Properties predicted by machine learning (not first-principles results):

C<sub>7</sub>H<sub>11</sub>LaN<sub>10</sub>O<sub>6</sub> (space group No. 24) by ML-r2SCAN+rVV10 shifted to the HSE06 gap => direct absorption at 589 nm 0.0 per μm
ZnH<sub>20</sub>C<sub>17</sub>S<sub>4</sub>N<sub>7</sub> (space group No. 160) by ML-r2SCAN+rVV10 shifted to the HSE06 gap => direct absorption at 589 nm 0.0 per μm
MoCo<sub>14</sub>Ti<sub>3</sub>La<sub>2</sub>O<sub>33</sub> (space group No. 5) by ML-r2SCAN shifted to the HSE06 gap + SOC => direct absorption at 589 nm 0.0 per μm
lutetium cobaltite (space group No. 62) by ML-r2SCAN+U shifted to the HSE06 gap => direct absorption at 589 nm 0.0 per μm
ZnCdS<sub>2</sub> (space group No. 31) by ML-r2SCAN shifted to the HSE06 gap => direct absorption at 589 nm 0.0 per μm
Er<sub>2</sub>Ra<sub>3</sub>O<sub>5</sub>Cl<sub>2</sub> (space group No. 139) by ML-r2SCAN shifted to the HSE06 gap => direct absorption at 589 nm 0.0 per μm
AlTl2B3Se10 (space group P-1) by ML-r2SCAN+rVV10 shifted to the HSE06 gap => direct absorption at 589 nm 0.1 per μm
AgCuLi<sub>2</sub>RbCl<sub>5</sub> (space group No. 129) by ML-r2SCAN+rVV10 shifted to the HSE06 gap => direct absorption at 589 nm 0.0 per μm
Zr<sub>3</sub>Na<sub>2</sub>O<sub>7</sub> (space group No. 15) by ML-r2SCAN shifted to the HSE06 gap => direct absorption at 589 nm 0.0 per μm
Cu3N4S3I3 (space group Pnma) by ML-r2SCAN+rVV10 shifted to the HSE06 gap => direct absorption at 589 nm 0.0 per μm
rubidium manganese trichloride (space group No. 221) by ML-r2SCAN+U shifted to the HSE06 gap => direct absorption at 589 nm 0.0 per μm
C10H8N6 (space group P21) by ML-r2SCAN+rVV10 shifted to the HSE06 gap => direct absorption at 589 nm 0.0 per μm
NaCaCe2(CO3)4F (space group P4/nmm) by ML-r2SCAN+U shifted to the HSE06 gap => direct absorption at 589 nm 0.0 per μm
magnesium fluoride (space group No. 205) by ML-r2SCAN shifted to the HSE06 gap => direct absorption at 589 nm 0.0 per μm
sodium ozonide (space group No. 44) by ML-r2SCAN shifted to the HSE06 gap => direct absorption at 589 nm 0.0 per μm
H3MnNbO6 (space group C2) by ML-r2SCAN+U shifted to the HSE06 gap => direct absorption at 589 nm 0.0 per μm
AgGe2ThBr6 (space group P3) by ML-r2SCAN+rVV10 shifted to the HSE06 gap => direct absorption at 589 nm 0.0 per μm
HoNaK<sub>2</sub>F<sub>6</sub> (space group No. 87) by ML-r2SCAN shifted to the HSE06 gap => direct absorption at 589 nm 0.0 per μm
Al<sub>4</sub>H<sub>6</sub>S<sub>4</sub> (space group No. 14) by ML-r2SCAN+rVV10 shifted to the HSE06 gap => direct absorption at 589 nm 0.0 per μm
MnNa<sub>6</sub>RbO<sub>6</sub> (space group No. 166) by ML-r2SCAN shifted to the HSE06 gap => direct absorption at 589 nm 0.1 per μm
barium hexafluoroantimonate (space group No. 5) by ML-r2SCAN+rVV10 shifted to the HSE06 gap => direct absorption at 589 nm 0.0 per μm
PaK<sub>5</sub>Se<sub>5</sub> (space group No. 12) by ML-r2SCAN shifted to the HSE06 gap + SOC => direct absorption at 589 nm 0.0 per μm
NbTiZrCsO<sub>7</sub> (space group No. 2) by ML-r2SCAN shifted to the HSE06 gap => direct absorption at 589 nm 0.0 per μm
LaGa<sub>8</sub>SbPb<sub>2</sub>O<sub>17</sub> (space group No. 31) by ML-r2SCAN shifted to the HSE06 gap + SOC => direct absorption at 589 nm 0.0 per μm
MgBaO<sub>2</sub> (space group No. 33) by ML-r2SCAN shifted to the HSE06 gap => direct absorption at 589 nm 0.0 per μm
RhVAl<sub>12</sub>O<sub>16</sub> (space group No. 139) by ML-r2SCAN+U shifted to the HSE06 gap => direct absorption at 589 nm 0.1 per μm
Ca10(O2)(NiO4)6 (space group P-3) by ML-r2SCAN shifted to the HSE06 gap => direct absorption at 589 nm 0.8 per μm
WNa<sub>6</sub>N<sub>4</sub> (space group No. 137) by ML-r2SCAN shifted to the HSE06 gap => direct absorption at 589 nm 0.0 per μm
NiCr<sub>2</sub>Tl<sub>2</sub>Na<sub>4</sub>Fr<sub>4</sub>F<sub>18</sub> (space group No. 2) by ML-r2SCAN+U+rVV10 shifted to the HSE06 gap => direct absorption at 589 nm 0.0 per μm
BiSrCsBr<sub>6</sub> (space group No. 149) by ML-r2SCAN shifted to the HSE06 gap + SOC => direct absorption at 589 nm 0.0 per μm
Hf2TiPt6O18 (space group P3m1) by ML-r2SCAN shifted to the HSE06 gap + SOC => direct absorption at 589 nm 0.0 per μm
CoK<sub>2</sub>Br<sub>2</sub>F<sub>2</sub> (space group No. 12) by ML-r2SCAN+U shifted to the HSE06 gap => direct absorption at 589 nm 0.0 per μm